These calculated values have been blurred a little, so none is exact

- wurtzite ZnO, Mg_Zn-N_O pair: approximate HSE06 pair binding energy at total charge -1 -0.71 eV
- m-HfO2, nearest-neighbor pair of a Ta atom occupying a Hf site and Lu replacing a Hf atom: approximate HSE06 charge-conserving binding energy for Lu_Hf(0) + Ta_Hf(+1) → Lu_Hf–Ta_Hf(+1) 0.35 eV
- silicon, first-neighbour pair formed by As occupying one Si site and substitutional As on the Si site: approximate HSE06 fixed-charge binding energy (q = 0) 0.26 eV
- rhombohedral LaAlO3, nearest-neighbour configuration of a vacancy on the O sublattice and one F atom in place of a host O atom: approximate HSE06 fixed-charge binding energy for F_O(+1) + v_O(+2) → F_O–v_O(+3) -0.18 eV
- 4H-SiC [P63mc], Mg_Si substitution next to P in place of one Si atom: approximate HSE06 binding energy at E_F = the valence band's top -0.2 eV
- quartz (SiO2) [P3221], C on O's site next to interstitial Cu: approximate HSE06 (remark: the host may rearrange around C_O–Cu_i(-3); C_O–Cu_i(-3) may not be converged; the host may rearrange around Cu_i(-1)) complex binding energy for total charge -3 -0.12 eV
- Hf0.5Zr0.5O2 in hafnia's polar orthorhombic form, with Hf and Zr in alternate (001) planes, complex of the C_O substitutional defect and substitutional Y on the Zr site at nearest-neighbour separation: approximate HSE06 binding energy (positive if they attract) (C_O(+2) + Y_Zr(-1) → C_O–Y_Zr(+1)) 0.7 eV
- α-Al2O3, Ge substituting for Al with the Ga_Al substitutional defect as its nearest neighbour: approximate HSE06 binding energy of the neutral pair -0.27 eV
- diamond (C), Be_C-Be_C pair: approximate HSE06 neutral binding energy 2.61 eV
- 2H-MoS2 [P63/mmc], Cl on S's site next to a vacancy of S: approximate HSE06 energy gain upon Cl_S(+1) + v_S(-1) → Cl_S–v_S(0) 0.32 eV
- diamond-cubic Ge, F interstitial beside substitutional Bi on the Ge sublattice: approximate HSE06 equilibrium binding energy at the conduction band's bottom 0.54 eV
- monoclinic ZrO2, Si_Zr substitution beside a Sc_Zr substitution: approximate HSE06 binding energy (positive if they attract) (Sc_Zr(-1) + Si_Zr(0) → Sc_Zr–Si_Zr(-1)) 0.45 eV